Surrogate-model predictions

ML-r2SCAN+rVV10 predicts that P-421c Pd4Se(001) on I-4 Cu2ZnSnS4(100) (remark: this method failed a lab check: work of separation) has a work of separation (WoS) of 2.27 J m-2.
ML-r2SCAN+rVV10 gives C2/m Ni3Sn4(100) on Pnma TiSi(110) a work of separation (WoS) of 2.8 J m-2.
ML-r2SCAN+rVV10 predicts that the ζ-Fe2N-type V2C (010)/tetragonal MoO2 (101) interface has a work of separation (WoS) of 4.31 J m-2.
ML-r2SCAN+rVV10 gives a Rh (001)/Ti-terminated Ti2AlN (0001) (211 MAX structure) stack (remark: this method has passed no lab check, and failed one on pairs that react) an interfacial cleavage energy of 6.83 J m-2.